Estimated by a model fitted to DFT

Calculations on P4/mmm FePt(001) on P21/m HfTe3(001) with ML-estimated r2SCAN+rVV10 yield a work of separation W<sub>sep</sub> of 2.2 J/m^2.
With ML-estimated r2SCAN+rVV10, we obtain for Ti<sub>2</sub>O<sub>3</sub> (11-20) [R-3c] with a CoSn<sub>2</sub> (101) [I4/mcm] overlayer a work of separation W<sub>sep</sub> of 1 J/m^2.
Calculations on ZnSnSb<sub>2</sub> (110) [I-42d] with a ScB<sub>12</sub> (110) [Fm-3m] overlayer with ML-estimated r2SCAN+rVV10 (remark: this method failed a lab check: work of separation) yield a work of separation W<sub>sep</sub> of 1.9 J/m^2.
Calculations on W<sub>2</sub>B (101) [I4/mcm] with a Bi (0001) [R-3m] overlayer with ML-estimated r2SCAN+rVV10 yield a work of separation W<sub>sep</sub> of 2.1 J/m^2.
Calculations on InP (100) [F-43m] with a ZrGe (110) [Pnma] overlayer with ML-estimated r2SCAN+rVV10 (remark: this method failed a lab check: work of separation) yield a work of separation W<sub>sep</sub> of 2 J/m^2.
With ML-estimated r2SCAN+rVV10, we obtain for Pt(111) on TaC(001) (rock salt structure) (remark: this method has passed no lab check, and failed one on pairs that react) a work of separation W<sub>sep</sub> of 3.4 J/m^2.
With ML-estimated r2SCAN+rVV10, we obtain for CrSb (0001) [P6<sub>3</sub>/mmc] with a TiSi (110) [Pnma] overlayer a work of separation W<sub>sep</sub> of 2.4 J/m^2.
With ML-estimated r2SCAN+rVV10, we obtain for PtGe<sub>2</sub> (101) [Pnnm] with a TiAl<sub>3</sub> (101) [I4/mmm] overlayer a work of separation W<sub>sep</sub> of 2.9 J/m^2.
With ML-estimated r2SCAN+rVV10, we obtain for NdRhO<sub>3</sub> (001) [Pnma] with an AlAs (110) [F-43m] overlayer a work of separation W<sub>sep</sub> of 2.4 J/m^2.
Calculations on MgTe (10-10) [P6<sub>3</sub>mc] with a TbHg (100) [Pm-3m] overlayer with ML-estimated r2SCAN+rVV10 (remark: this method failed a lab check: work of separation) yield a work of separation W<sub>sep</sub> of 1.3 J/m^2.
With ML-estimated r2SCAN+rVV10, we obtain for NbN (100) [Fm-3m] with a Bi (01-12) [R-3m] overlayer a work of separation W<sub>sep</sub> of 1 J/m^2.
With ML-estimated r2SCAN+rVV10, we obtain for ThN (111) [Fm-3m] with a PrHg (111) [Pm-3m] overlayer a work of separation W<sub>sep</sub> of 2 J/m^2.
Calculations on Co (10-10) [P6<sub>3</sub>/mmc] with a Ti<sub>8</sub>C<sub>5</sub> (01-15) [R-3m] overlayer with ML-estimated r2SCAN+rVV10 yield a work of separation W<sub>sep</sub> of 3.1 J/m^2.
With ML-estimated r2SCAN+rVV10, we obtain for Fm-3m Pt(110) on R3c BiAlO3(11-20) (remark: this method failed a lab check: work of separation) a work of separation W<sub>sep</sub> of 1.9 J/m^2.
Calculations on K<sub>3</sub>OI (110) [Pm-3m] with a TiPtGe (110) [F-43m] overlayer with ML-estimated r2SCAN+rVV10 yield a work of separation W<sub>sep</sub> of 1.3 J/m^2.
Calculations on Sr<sub>2</sub>PdO<sub>3</sub> (001) [Immm] with a Dy (0001) [P6<sub>3</sub>/mmc] overlayer with ML-estimated r2SCAN+rVV10 (remark: this method failed a lab check: work of separation) yield a work of separation W<sub>sep</sub> of 1.9 J/m^2.